Within ML-r2SCAN, MgKF3 in #62 is found to have an electronic contribution to the dielectric constant of 1.99.

The point defect v_Mn⁰ in Sc2MnSe2S2 in #8 (under manganese-rich conditions) was studied in ML-HSE06, where its ΔEf equals 2.33 eV.

Within ML-r2SCAN, the point defect v_Y⁰ in AuYSc2 in #225 (under yttrium-rich conditions) is found to have a ΔEf of 0.78 eV.

Within an ML model of the study of adsorption in HSE06+D4 (starting from r2SCAN's structures), the (110) surface plane of Fe2Ti4Si5 in #72 is found to have an adsorption energy of hydrogen from HSE06 with the D4 dispersion correction of -0.74 eV.